{"formula": "Nb3TeS", "sg": "P2_1/m", "xc": "ML-DFT-r2SCAN", "abs. cross section per particle volume (small sphere in water, 400–700 nm) [μm²/μm³]": 13.5}
{"formula": "lanthanum gold germanide (LaAu2Ge2)", "sg": "P4/nmm", "xc": "ML-DFT-r2SCAN", "abs. cross section per particle volume (small sphere in water, 400–700 nm) [μm²/μm³]": 15.4}
{"formula": "calcium silver gold nitride (Ca4AgAuN2)", "sg": "Amm2", "xc": "ML-DFT-r2SCAN", "abs. cross section per particle volume (small sphere in water, 400–700 nm) [μm²/μm³]": 23.9}
{"formula": "YCo4Ge", "sg": "P-6m2", "xc": "ML-DFT-r2SCAN", "abs. cross section per particle volume (small sphere in water, 400–700 nm) [μm²/μm³]": 17.4}
{"formula": "Cu5Al6Hf", "sg": "Immm", "xc": "ML-DFT-r2SCAN", "abs. cross section per particle volume (small sphere in water, 400–700 nm) [μm²/μm³]": 10.6}
{"formula": "Co-Mn compound Co3Mn", "sg": "Cmmm", "xc": "ML-DFT-r2SCAN", "abs. cross section per particle volume (small sphere in water, 400–700 nm) [μm²/μm³]": 14.7}
{"formula": "Hf4OFe2", "sg": "R-3m", "xc": "ML-DFT-r2SCAN", "abs. cross section per particle volume (small sphere in water, 400–700 nm) [μm²/μm³]": 12.8}
{"formula": "LaPt2Al2", "sg": "P4/nmm", "xc": "ML-DFT-r2SCAN", "abs. cross section per particle volume (small sphere in water, 400–700 nm) [μm²/μm³]": 26.0}
{"formula": "AlSbPd5Rh", "sg": "Pm", "xc": "ML-DFT-r2SCAN", "abs. cross section per particle volume (small sphere in water, 400–700 nm) [μm²/μm³]": 16.7}
{"formula": "Li2IrO6", "sg": "P42/mnm", "xc": "ML-DFT-r2SCAN", "abs. cross section per particle volume (small sphere in water, 400–700 nm) [μm²/μm³]": 30.3}
{"formula": "tin iridium telluride (Sn3IrTe8)", "sg": "Ccce", "xc": "ML-r²SCAN+rVV10", "abs. cross section per particle volume (small sphere in water, 400–700 nm) [μm²/μm³]": 12.6}
{"formula": "Ni-Li-Zr compound Ni5LiZr2", "sg": "I4/mmm", "xc": "ML-DFT-r2SCAN", "abs. cross section per particle volume (small sphere in water, 400–700 nm) [μm²/μm³]": 10.3}